Formula  Space group  Theory  Predicted smallest direct gap including spin–orbit coupling (SOC) [eV]
NaCO2  P21/c  ML-GW (G0W0 from r2SCAN)  7.5
Na2LiInSb2  Ibam  ML-hybrid DFT (HSE06)  0.7
KRbAt2O6  Pm, No. 6  ML-DFT (r2SCAN)  1.3
Sr3SnSi2O9  P21/c, No. 14  ML-hybrid DFT (HSE06)  5.5
Na4(SeO4)2·3H2O  Fdd2, No. 43  ML-DFT (r2SCAN)  4.9
ordered Hg0.5Cd0.5S  Cm, No. 8  ML-hybrid DFT (HSE06)  1.2
LaCeP2Br  P-4m2  ML-r2SCAN+rVV10  0.5
NaLaCuO3  P-1, No. 2  ML-GW (G0W0 from r2SCAN)  2.6
NaBi3PdS7  P-1, No. 2  ML-DFT (r2SCAN)  0.7
Ca5Ga4Te4Se7  Imm2, No. 44  ML-hybrid DFT (HSE06)  1.6
CsHg2(SO3)Cl3  Cmc21  ML-r2SCAN+rVV10  3.2
Ni2Tl3NpO6  P42/m, No. 84  ML-hybrid DFT (HSE06)  1.8
C12H8CuIN2  P-1, No. 2  ML-hybrid DFT (HSE06)  2.0
Be3AsN  Pm-3m, No. 221  ML-DFT (r2SCAN)  1.3
RhS6Cl3  R-3c, No. 167  ML-hybrid DFT (HSE06)  2.9
SrY2Bi12Te13O12  Fmm2, No. 42  ML-r2SCAN+rVV10  0.4